Estimates for ideal, clean interfaces

We ran ML-estimated r²SCAN+rVV10 on P42/mnm TaO2(100) on Cmcm SrSn(010) and found that its work of separation per unit area is 1.1 J m⁻².

When the In(110) (I4/mmm)/Er₂O₂Se(011̄1) (P3̄m1) interface is calculated with ML-estimated r²SCAN+rVV10 (remark: this method failed a lab check: work of separation), the work of separation per unit area is 0.6 J m⁻².